BaP₈ [P1̄, #2], As incorporated on the P sublattice (As_{P}), in the growth limit that most favours this defect; ML-r2SCAN with HSE06 band edges (remark: further charges may be stable); formation energy at the VBM for charge state +2: 0.77 eV
ordered In₀.₇₅Al₀.₂₅P [P4̄3m, #215], Ga incorporated on the In sublattice (Ga_{In}), in the growth limit that most favours this defect; ML-r2SCAN with HSE06 band edges (remark: further charges may be stable); formation energy at the VBM for charge state +2: 1.16 eV
NaTlTeF₆ [P3̄1c, #163], Se incorporated on the F sublattice (Se_{F}), in the growth limit that most favours this defect; ML-r2SCAN with HSE06 band edges (remark: further charges may be stable); formation energy at the VBM for charge state +2: 0.09 eV
CaZn₂S₃ [Cmc2₁, #36], Ca-on-Zn antisite defect (Ca_{Zn}), in the growth limit that most favours this defect; ML-r2SCAN+rVV10 with HSE06 band edges (remark: further charges may be stable); formation energy at the VBM for charge state +2: 0.99 eV
orthorhombic potassium calcium fluoride [Pnma, #62], S incorporated on the F sublattice (S_{F}), in the growth limit that most favours this defect; ML-r2SCAN with HSE06 band edges (remark: further charges may be stable); formation energy at the VBM for charge state +2: -3.57 eV
AuInSe₂ [P1̄, #2], Se vacancy defect (Vac_{Se}), in the growth limit that most favours this defect; ML-r2SCAN with HSE06 band edges (remark: further charges may be stable); formation energy at the VBM for charge state +2: 0.95 eV
Bi14Ru4Se8S21 [P1], Se on S's site, in the growth that favours it most; ML-r2SCAN+rVV10 with HSE06 band edges (remark: further charges may be stable); formation energy at the VBM for charge state +2: 0.14 eV
BaRa₂Ca₄Si₆Ge₂O₂₃ [P1̄, #2], Mg incorporated on the Ca sublattice (Mg_{Ca}), in the growth limit that most favours this defect; ML-r2SCAN with HSE06 band edges (remark: further charges may be stable); formation energy at the VBM for charge state +2: -0.13 eV
BaMg2Sb2 [P-3m1], Cr on Mg's site, in the growth that favours it most; ML-r2SCAN+rVV10 with HSE06 band edges (remark: further charges may be stable); formation energy at the VBM for charge state +2: 0.80 eV
K₂Ge₃P₃ [C2/m, #12], P vacancy defect (Vac_{P}), in the growth limit that most favours this defect; ML-r2SCAN with HSE06 band edges (remark: further charges may be stable); formation energy at the VBM for charge state +2: 1.24 eV
ordered Mg₀.₂Cd₀.₈S [I4̄, #82], S self-interstitial (Sᵢ), in the growth limit that most favours this defect; ML-r2SCAN+rVV10 with HSE06 band edges (remark: further charges may be stable); formation energy at the VBM for charge state +2: 0.79 eV
Pb2Bi2Se5 [Cm], N on Se's site, in the growth that favours it most; ML-r2SCAN+rVV10 with HSE06 band edges (remark: further charges may be stable); formation energy at the VBM for charge state +2: 3.48 eV
YLuSiO₅ [P31c, #159], Lu self-interstitial (Luᵢ), in the growth limit that most favours this defect; ML-r2SCAN with HSE06 band edges (remark: further charges may be stable); formation energy at the VBM for charge state +2: -2.29 eV
Ag₂BeSnS₄ [I4̄, #82], Fe incorporated on the Sn sublattice (Fe_{Sn}), in the growth limit that most favours this defect; ML-r2SCAN with HSE06 band edges (remark: further charges may be stable); formation energy at the VBM for charge state +2: 1.01 eV
LuTaO4 [C2/c], N on O's site, in the growth that favours it most; ML-r2SCAN with HSE06 band edges (remark: further charges may be stable); formation energy at the VBM for charge state +2: -0.96 eV
Sc₃CuGeSe₇ [P6₃, #173], Ge vacancy defect (Vac_{Ge}), in the growth limit that most favours this defect; ML-r2SCAN+rVV10 with HSE06 band edges (remark: further charges may be stable); formation energy at the VBM for charge state +2: 1.56 eV